Surrogate-model predictions

Crystal  Method  Remark  Result
orthorhombic V3B4 (112)/cubic Th (100) junction  estimated r2SCAN+rVV10  -  interface separation energy 3.19 J/m²
tetragonal TiH2 (101)/orthorhombic Sr2Si (001) junction  estimated r2SCAN+rVV10  this method failed a lab check: work of separation  interface separation energy 1 J/m²
monoclinic Pt6Si5 (001)/hexagonal Tc (0001) junction  estimated r2SCAN+rVV10  -  interface separation energy 4.41 J/m²
cubic YPo (100)/orthorhombic BaTiO3 (100) junction  estimated r2SCAN+rVV10  this method failed a lab check: work of separation  interface separation energy 1.43 J/m²
P-3m1 Ba3MgNb2O9(11-20) on Pnma SrGd2O4(001)  estimated r2SCAN+rVV10  -  interface separation energy 2.09 J/m²
cubic HoTl (100)/hexagonal WS2 (0001) junction  estimated r2SCAN+rVV10  this method failed a lab check: work of separation  interface separation energy 1.63 J/m²
tetragonal TmOI (001)/trigonal MgO2H2 (0001) junction  estimated r2SCAN+rVV10  -  interface separation energy 0.21 J/m²
cubic HoTe (100)/tetragonal K2PtCl4 (001) junction  estimated r2SCAN+rVV10  this method failed a lab check: work of separation  interface separation energy 0.39 J/m²
cubic TiRu (110)/tetragonal CoSn2 (100) junction  estimated r2SCAN+rVV10  -  interface separation energy 2.61 J/m²
P63/mmc Zn(0001) on C2/m In2Ge2O7(110)  estimated r2SCAN+rVV10  this method failed a lab check: work of separation  interface separation energy 0.92 J/m²
tetragonal TaO2 (110)/cubic V3Sb (100) junction  estimated r2SCAN+rVV10  -  interface separation energy 2.51 J/m²
hexagonal NbSe2 (0001)/cubic ScAl3 (100) junction  estimated r2SCAN+rVV10  -  interface separation energy 1.74 J/m²
tetragonal Mo5Ge3 (110)/cubic ZnTe (110) junction  estimated r2SCAN+rVV10  this method failed a lab check: work of separation  interface separation energy 1.67 J/m²
Im-3m W(100) on R-3m NaRhO2(10-14)  estimated r2SCAN+rVV10  this method failed a lab check: work of separation  interface separation energy 4.43 J/m²
cubic AlP (110)/tetragonal CuAlSe2 (103) junction  estimated r2SCAN+rVV10  -  interface separation energy 0.86 J/m²
Pb (111)/YVO4 (100)  estimated r2SCAN+rVV10  this method failed a lab check: a work of adhesion's change between two substrates  work of interfacial separation per unit area 0.44 J/m²